compound & functional & remark & interfacial work of separation [J m⁻²] \\
\hline
Bi(0001) on Sr-terminated SrSnO$_{3}$(010) (orthorhombic perovskite structure) & ML-r²SCAN+rVV10 & this method failed a lab check & 0.37 \\